| crystal | space group | system | method | remark | result |
|---|---|---|---|---|---|
| AlSiON glass (22.6 at.% Al, 18.5 at.% Si, 35.4 at.% O and 23.6 at.% N) | - | - | ML-r2SCAN | a learned potential made the glass | energy of formation per atom -2.2 eV per atom |
| LiInGaSi2N5 | P21 | (001) surface | ML-r2SCAN | - | E_surf 1.8 J/m^2 |
| sodium gallium molybdenum oxide (Na2GaMoO4) | C2 | - | ML-HSE06 | - | ε∞ 3.9 |
| yttrium niobium silicide (Y2Nb3Si3) | Ibam | - | ML-r2SCAN | - | predicted energy gap 0.0 eV |